Neural-network predictions for real and hypothetical materials (not calculations):

| crystal | space group | system | functional | remark | result |
|---|---|---|---|---|---|
| CoAl on a diamond(100) substrate | - | - | ML-r²SCAN with HSE06 band edges | this method failed a lab check | n-type barrier height 4.3 eV |
| WN2 | Fd-3m | O on N's site | ML-HSE06 | further charges may be stable | donor level (0/+) above Ev 1.4 eV |